According to ML-r²SCAN+rVV10, the (010) surface of Cd3Al4 in Cmcm has a WF of 4.2 eV.

According to ML-r2SCAN, Co₇Sn(001) surface in C2/m has a WF of 4.5 eV.

At the ML-r2SCAN level, Nb₂Ti₂N₃(201) surface in C2/m shows a WF of 3.4 eV.

At the ML-LDA level, the (210) surface plane of hafnium monoboride (HfB) in Pnma shows a WF of 4.2 eV.